1. In8 O8 Pt1 (Fm-3m, #225): ML-DFT-r2SCAN hole mass 4.7 m_e
2. double-layer HgMgAsBr: ML-r2SCAN+rVV10 (remark: this method failed a lab check) work of separation 0.296 J/m²
3. BaSrY4Pd2O10 (I41/amd): ML-DFT-r2SCAN electron effective mass 3.0 m_e
4. Ce(001)/CaMoO<sub>4</sub>(001): ML-r2SCAN+rVV10 with HSE06 band edges electron barrier 0.42 eV
5. Ca1 Cd6 Ge1 La1 Sb3(102) (P4/nmm, #129): ML-DFT-r2SCAN surface energy 0.53 J/m2
6. Y5Co19B6 (P6/mmm), (11-21) surface: ML-DFT-r2SCAN surface energy 2.27 J/m2
7. Cd1 Hg1 Mg2 S4 (Pmn2<sub>1</sub>, #31): ML-DFT-r2SCAN electron effective mass 0.242 m_e
8. In<sub>0.1875</sub>Ga<sub>0.8125</sub>As<sub>0.3125</sub>Sb<sub>0.6875</sub>/GaSb heterojunction (substrate: GaSb(110)): ML-HSE06 + spin-orbit coupling (remark: this method failed a lab check) hole barrier from the first layer into the second -0.10 eV
9. NiSi<sub>2</sub>(111)/1L-HfSe<sub>2</sub>: ML-r2SCAN+rVV10 with HSE06 band edges (remark: this method failed a lab check) electron barrier 0.28 eV
10. In2 K2 La5 Te6 (P6<sub>3</sub>mc, #186): ML-r2SCAN+rVV10 shear modulus 21.8 GPa
11. Nd2 O2 Te1 (I4/mmm, #139): ML-r2SCAN+rVV10 shear modulus 40.6 GPa
12. ZrO<sub>2</sub>–crystalline PtC interface: ML-DFT-r2SCAN (remark: a learned potential made the glass) unrelaxed work of separation 1.94 J/m²
13. In2 Mg2 Se6 Zn1 (P2<sub>1</sub>, #4), temperature: 300: ML-DFT-r2SCAN mean lattice thermal conductivity with one isotope of each element at 300 K by the Boltzmann equation in r2SCAN 4.1 W/(m K)
14. amorphous Al45Si29Ti18Ba8 oxide: ML-r2SCAN+rVV10 (remark: a learned potential made the glass) density 3.17 g/cm³
15. Ba1 Ca2 Mg1 Ni1 (P4/mmm, #123): ML-DFT-r2SCAN bulk modulus 27.4 GPa
16. Mo(110)/HfGeO<sub>4</sub>(001): ML-r2SCAN+rVV10 with HSE06 band edges electron barrier 1.95 eV
17. SnO<sub>2</sub>(100)/InGaAs<sub>2</sub>(001) [zincblende (100)] interface: ML-r2SCAN+rVV10 with HSE06 band edges valence offset (film less substrate) -3.28 eV
18. As1 Be1 Ga1 Te1(11-23) (R3m, #160): ML-DFT-r2SCAN surface energy 0.76 J/m2
19. Cu3 Y2 Zn4 (P-3m1, #164): ML-DFT-r2SCAN bulk modulus 91 GPa
20. GaSb(110) with a K overlayer: ML-DFT-r2SCAN interface energy -0.71 J/m²
21. Ga1 Ge1 O3 (P2<sub>1</sub>/c, #14): ML-G0W0 with spin-orbit coupling predicted band gap 4.99 eV
22. Ge3 O8 Ti1 (Immm, #71): ML-DFT-r2SCAN (remark: without LO-TO splitting) highest zone-center phonon 831 cm-1
23. Mg1 Ru3 Y2 (P6<sub>3</sub>/mmc, #194): ML-DFT-r2SCAN plasma frequency 3.33 eV
24. Tl2CuFeCl6 (Fm-3m): ML-r2SCAN+U hole mass 0.57 m_e